Surrogate-model predictions

{"compound": "film of bct In (001) on tetragonal Zr9S2 (001)", "method": "surrogate r2SCAN+rVV10", "work of separation [J/m²]": 2.8}
{"compound": "film of hexagonal ZrNi3 (10-11) on hexagonal K3Sb (10-10)", "method": "surrogate r2SCAN+rVV10", "remark": "this method failed a lab check: work of separation", "work of separation [J/m²]": 1.2}
{"compound": "film of cubic V3Sb (110) on hexagonal Re (0001)", "method": "surrogate r2SCAN+rVV10", "work of separation [J/m²]": 5.6}
{"compound": "film of C49 ZrSi2 (001) on orthorhombic Mg2SiO4 (100)", "method": "surrogate r2SCAN+rVV10", "remark": "this method failed a lab check: work of separation", "work of separation [J/m²]": 0.9}